# Predictions of a model fitted to DFT for known or invented materials

Formula	Symmetry	System	Functional	Remark	Result
LiMg2SbO	P4/mmm	-	ML-r²SCAN	-	r2SCAN electronic dielectric constant 9.4
BaFe2Ge2	I4/mmm	-	ML-r²SCAN	-	shear modulus μ 35.6 GPa
TiAg3P	P21/c	-	ML-r²SCAN	-	bulk elastic modulus 108 GPa
Tl2Ag2GeTe4	Ibam	point defect V_{Ag}⁰, silver-rich environment	ML-r²SCAN	-	formation enthalpy 0.46 eV
β-(Al0.25Ga0.75)2O3/β-Al1.25In0.5Ga0.25O3 heterojunction grown on β-AlGaO3(010)	-	-	an ML model of a dielectric-dependent hybrid+SOC	this method failed a lab check	CBM of β-Al1.25In0.5Ga0.25O3 relative to β-Al0.5Ga1.5O3 -0.20 eV
YBiO3	Cc	-	ML-r²SCAN	without LO-TO splitting	maximum zone-center phonon frequency (no LO-TO splitting) 627 1/cm
interface between Cr3W and SiO2	-	-	ML-r²SCAN	a learned potential made the glass	unrelaxed interfacial separation energy per unit area 1.86 J/m^2
C11H8Cl2N2OS	P-1	-	ML-r2SCAN+rVV10	-	bulk elastic modulus 13.2 GPa
CPrN (111) surface	P4/nmm	-	ML-r²SCAN	-	surface energy 0.79 J/m^2
Cd3RhN	Pnma	-	ML-r²SCAN	-	shear modulus μ 41.3 GPa
MoNi4 contact to Si(111), with Ga segregated at the interface	-	-	ML-r2SCAN with HSE06 band edges	this method failed a lab check	Schottky barrier Φn 0.62 eV
β-(Al0.75Ga0.25)2O3/β-(In0.125Ga0.875)2O3 heterojunction grown on β-Ga2O3(−201)	-	-	an ML model of a dielectric-dependent hybrid+SOC	this method failed a lab check	CBM of β-In0.25Ga1.75O3 relative to β-Al1.5Ga0.5O3 -1.26 eV
MgS2O6F2	P-3	-	ML-HSE06	-	clamped-ion dielectric permittivity ε(∞) 2.08
cubic Fe3Al(100)/HfO2(010) (Pbca) interface	-	-	ML-r2SCAN+rVV10	this method failed a lab check	W_sep 2.35 J/m^2
Rb4MgBi2 (111) surface	Pbca	-	ML-r²SCAN	-	IP 2.27 eV
LaSiGe2N5	Pnc2	-	ML-r2SCANh	-	clamped-ion dielectric permittivity ε(∞) 5.14
ScGaSi (100) surface	Cmcm	-	ML-r²SCAN	-	vacuum work function 4.15 eV
RuRhBe6	C2/m	-	ML-r²SCAN	-	estimated bandgap 0.00 eV
Sr2LuPt25	P3m1	-	ML-r²SCAN	-	enthalpy of formation -0.35 eV/atom
TiS2/1L-PtTe2	-	-	ML-r2SCAN+rVV10	-	unrelaxed separation energy per unit area 0.31 J/m^2
Co3NiP4	Pm	-	ML-r²SCAN	-	estimated bandgap 0.00 eV
melt-quenched amorphous Al20.3Si17.3O57.5N5	-	-	ML-r²SCAN	a learned potential made the glass	estimated Eg including tail states 3.87 eV
MoSb2F12	Imma	-	ML-PBEsol+U	-	static dielectric constant κ 8.2
Ti6ZnO (11-21) surface	P63mc	-	ML-r²SCAN	-	vacuum work function 3.93 eV